Machine-learning estimates, not calculations

formula & space group & case & functional & remark & result \\
\hline
corundum (aluminum(III) oxide) & - & tantalum–magnesium defect pair (Ta(Al)–Mg(Al)) & surrogate HSE06 & shallow levels aren't counted & ε(0/-) − Ev 6.36 eV \\
α-quartz silicon(IV) oxide & - & phosphorus–carbon defect pair (P(O)–C(Si)) & ML-predicted HSE06 & shallow levels aren't counted & ε(2+/+) − Ev 1.45 eV \\
4H-carborundum & P6_3mc, hexagonal & vacancy–scandium defect pair (V(C)–Sc(C)) & ML-HSE06 & shallow levels aren't counted & ε(0/-) − Ev 2.04 eV \\
α-gallium mononitride & - & lithium–oxygen defect pair (Li(i)–O(N)) & estimated HSE06 & shallow levels aren't counted & ε(2+/0) − Ev 3.09 eV \\
zinc blende gallium monoarsenide & - & lithium–titanium defect pair (Li(i)–Ti(Ga)) & estimated HSE06 & shallow levels aren't counted & ε(2+/+) − Ev 0.34 eV \\
h-BN & P63/mmc & Al on B's site next to Na on B's site & ML-predicted HSE06 & shallow levels aren't counted & ε(-/2-) − Ev 2.95 eV \\
monoclinic hafnium(IV) oxide & - & titanium–iodine defect pair (Ti(Hf)–I(O)) & ML-HSE06 & shallow levels aren't counted & ε(5+/3+) − Ev 0.56 eV \\
monoclinic zirconium(IV) oxide & - & vacancy–tin defect pair (V(O)–Sn(Zr)) & estimated HSE06 & shallow levels aren't counted & ε(0/2-) − Ev 4.61 eV \\
HfZrO4 & Pc & C on Zr's site next to Ti on Zr's site, an ordered alloy & ML-predicted HSE06 & shallow levels aren't counted & ε(4+/3+) − Ev 0.33 eV \\
cubic gallium monophosphide & - & nickel–magnesium defect pair (Ni(i)–Mg(Ga)) & ML-predicted HSE06 & shallow levels aren't counted & ε(+/0) − Ev 0.46 eV \\
zinc blende gallium(III) antimonide & F-43m, cubic & phosphorus–fluorine defect pair (P(Ga)–F(Sb)) & ML-HSE06 & shallow levels aren't counted & ε(0/-) − Ev 0.76 eV \\
2H-aluminium nitride & - & chlorine–boron defect pair (Cl(N)–B(Al)) & surrogate HSE06 & shallow levels aren't counted & ε(+/0) − Ev 4.64 eV \\
beta-gallium sesquioxide & C2/m, monoclinic & nitrogen–manganese defect pair (N(O)–Mn(Ga)) & ML-predicted HSE06 & shallow levels aren't counted & ε(+/0) − Ev 1.85 eV \\
CaF2 (calcium difluoride) & Fm-3m, cubic & oxygen–chlorine defect pair (O(F)–Cl(F)) & ML-HSE06 & shallow levels aren't counted & ε(3+/2+) − Ev 0.65 eV \\
hexagonal lanthanum sesquioxide & P-3m1, trigonal & yttrium–carbon defect pair (Y(La)–C(La)) & surrogate HSE06 & shallow levels aren't counted & ε(+/3-) − Ev 4.05 eV \\
bixbyite In2O3 & Ia-3 & Al on In's site next to La on In's site & estimated HSE06 & shallow levels aren't counted & ε(+/0) − Ev 0.63 eV \\
CuAu-I ordered InGaAs2 & P-4m2 & vacancy of As next to interstitial Co, an ordered alloy & ML-estimated HSE06 & shallow levels aren't counted & ε(2+/+) − Ev 0.45 eV \\
wurtzite zinc monoxide & - & vacancy–calcium defect pair (V(Zn)–Ca(Zn)) & ML-estimated HSE06 & shallow levels aren't counted & ε(+/0) − Ev 0.49 eV \\
α-quartz germanium(IV) oxide & P3_121, trigonal & hafnium–gallium defect pair (Hf(Ge)–Ga(O)) & ML-HSE06 & shallow levels aren't counted & ε(0/-) − Ev 3.91 eV \\